{"formula": "amorphous SiO2/HfO2 gate stack with 3.6×10¹⁴ cations/cm² in its 50% La–50% V oxide dipole layer", "xc": "ML-r2SCAN meta-GGA", "remark": "a learned potential made the glass; this method failed a lab check; the HfO2 is largely crystalline", "Vth shift [V]": -0.386}
{"formula": "Ba2 Rb1 Zn7", "sg": "P-1, No. 2", "xc": "ML-r2SCAN meta-GGA", "shear modulus [GPa]": 8.2}
{"formula": "InAsP (P fraction 0.4375)/InAsP (P fraction 0.625) heterostructure (substrate: InP(001))", "xc": "ML-HSE06 + spin-orbit coupling", "remark": "this method failed a lab check", "Ec(InAs0.375P0.625) - Ec(InAs0.5625P0.4375) [eV]": 0.08}
{"formula": "Cu1 V11 Y1", "sg": "C2/m, No. 12", "xc": "ML-r2SCAN meta-GGA", "compression modulus [GPa]": 138}
{"formula": "La2 O21 Re4 Tc2 Y4(001) slab", "sg": "C2, No. 5", "xc": "ML-r2SCAN+U", "IP [eV]": 3.95}
{"formula": "perovskite RbUO3", "case": "rubidium-site tin (SnRb)", "xc": "ML-r2SCAN with HSE06 band edges", "remark": "further charges may be stable", "(1+/0) thermodynamic transition level above the valence band edge [eV]": 2.67}
{"formula": "lithium tetrafluoroaurate", "sg": "C2/c, No. 15", "case": "fluorine vacancy defect (VF)", "xc": "ML-DD-RSH-CAM", "remark": "further charges may be stable", "(0/1−) thermodynamic transition level above the valence band edge [eV]": 6.77}
{"formula": "germanium disulfide", "sg": "R3m, No. 160", "case": "sulfur-site gallium (GaS)", "xc": "ML-r2SCAN+rVV10 with HSE06 band edges", "remark": "further charges may be stable", "(0/1−) thermodynamic transition level above the valence band edge [eV]": 1.19}
{"formula": "ScHfAu4", "sg": "Cmmm", "case": "(201) surface", "xc": "ML-r2SCAN meta-GGA", "vacuum work function [eV]": 4.14}
{"formula": "interface between Zr2Cu and 6H-SiC(0001)", "xc": "ML-r2SCAN meta-GGA", "γ_int [J m-2]": 0.85}
{"formula": "P6 Rb4 Se18 Th2", "sg": "P-1, No. 2", "case": "selenium-site fluorine (FSe)", "xc": "ML-HSE06 hybrid DFT", "remark": "further charges may be stable", "(1+/0) thermodynamic transition level above the valence band edge [eV]": 1.14}
{"formula": "Bi3 Lu1 O6", "sg": "P-1, No. 2", "xc": "ML-r2SCAN+U", "compression modulus [GPa]": 48.4}
{"formula": "ErCuTa2O8", "sg": "P-1", "xc": "ML-r2SCAN meta-GGA", "shear modulus [GPa]": 75}
{"formula": "Be2 Mg1 Se3", "sg": "Cc, No. 9", "case": "selenium-site bismuth (BiSe)", "xc": "an ML model of the study of a defect (r2SCAN+rVV10, against HSE06's band edges)", "remark": "further charges may be stable", "mid-gap defect formation energy in the most favourable chemical-potential limit [eV]": 1.89}
{"formula": "glassy Si0.61Y0.28Al0.11O1.805", "xc": "ML-r2SCAN meta-GGA", "remark": "a learned potential made the glass", "estimated band gap Eg including band-tail states [eV]": 4.71}
{"formula": "cubic ScNiSb(100) on hexagonal BeO(0001)A", "xc": "ML-r2SCAN+rVV10 with HSE06 band edges", "Ev(ScNiSb) - Ev(BeO) [eV]": 5.02}